# ML estimates for possibly hypothetical materials (not simulated directly)

ML-GGA-PBEsol predicts that Zr3GeSeO3 (Pm-3m, No. 221) has a bulk modulus of 157 GPa.
ML-r2SCAN on a learned potential's paths predicts that diffusion of interstitial magnesium in RbMg8Ge3Pt4 (C2/m, No. 12) (path: the easiest) has a migration barrier of 0.58 eV.